Surrogate-model predictions

ML-predicted r²SCAN+rVV10 run on TaO2 (100) (P4_2/mnm) on top of NdPt2 (110) (Fd-3m) finished: work per unit area to separate the interface into two free surfaces = 1.87 J/m²
ML-predicted r²SCAN+rVV10 run on Pt (111) (Fm-3m) on top of BaMg2P2 (0001) (P-3m1) (remark: this method failed a lab check: work of separation) finished: work per unit area to separate the interface into two free surfaces = 2.51 J/m²
ML-predicted r²SCAN+rVV10 run on Cmcm Zr3AlN(001) on Pm-3m YB6(111) finished: work per unit area to separate the interface into two free surfaces = 2.51 J/m²
ML-predicted r²SCAN+rVV10 run on Os (0001) (P6_3/mmc) on top of CdS (0001)A (P6_3mc) (remark: this method failed a lab check: work of separation) finished: work per unit area to separate the interface into two free surfaces = 2.1 J/m²